# Neural-network predictions for possibly hypothetical materials

With ML-r2SCAN+U+rVV10, we obtain for orthorhombic FeBr2Cl [Imm2, No. 44] an electron effective mass of 11.0 m_e.
With ML-DFT-r2SCAN, we obtain for Cs2Rb4Zn2O5 [C2/m] an electron effective mass of 0.41 m_e.
Calculations on C22H26Cl2N2O2 [P-1] with ML-r2SCAN+rVV10 yield an electron effective mass of 5.8 m_e.
Calculations on trigonal KNa3Hf8N12 [P-3m1, No. 164] with ML-DFT-r2SCAN yield an electron effective mass of 0.70 m_e.
Calculations on rhombohedral HgB2Se2 [R-3m, No. 166] with ML-HSE06 with spin-orbit coupling where it matters, over all directions yield an electron effective mass of 0.251 m_e.
Calculations on Li3ScAt6 [C2/m] with ML-r2SCAN+rVV10 yield an electron effective mass of 2.18 m_e.
Calculations on orthorhombic SrAg2SnS4 [Pmn2_1, No. 31] with ML-r2SCAN+rVV10 yield an electron effective mass of 0.262 m_e.
Calculations on monoclinic Ba3Sr2Ca4Sb3As3 [P2_1, No. 4] with ML-r2SCAN+rVV10 yield an electron effective mass of 0.62 m_e.
With ML-r2SCAN+rVV10, we obtain for monoclinic C12H19NO2 [Cc, No. 9] an electron effective mass of 6.9 m_e.
With ML-DFT-r2SCAN, we obtain for SrSnB2S6 [R-3] an electron effective mass of 0.76 m_e.
With ML-r2SCAN+U, we obtain for triclinic CoV3(AsO4)6 [P1, No. 1] an electron effective mass of 15.7 m_e.
Calculations on monoclinic Ag4ZrS4 [C2/m, No. 12] with ML-DFT-r2SCAN yield an electron effective mass of 0.65 m_e.